Machine-learning estimates, not calculations

crystal	symmetry	case	functional	binding energy (positive if they attract) (S_Si(0) + N_i(-1) → S_Si–N_i(-1)) [eV]
4H-SiC	P63mc	S-on-Si substitution and a single N interstitial on neighbouring sites	ML-estimated HSE06	1.49